Predictions of a model fitted to DFT.

Calculations on calcium scandium gallium oxide (Ca₂ScGaO₅) (space group #62) with ML-r2SCAN+U and HSE06 yield an IR intensity summed over all modes of 7180 km/mol.

With ML-r2SCAN+rVV10 and r2SCAN, we obtain for magnesium indium sulfide (Mg₃In₂S₆) (space group #146) an IR intensity summed over all modes of 3696 km/mol.

Calculations on titanium cobalt antimonide (Ti₄Co₅Sb₅) (space group #82) with ML-r2SCAN yield an IR intensity summed over all modes of 7972 km/mol.

Calculations on Eu3Lu3Sb2O6 (space group P-1) with ML-r2SCAN yield an IR intensity summed over all modes of 11685 km/mol.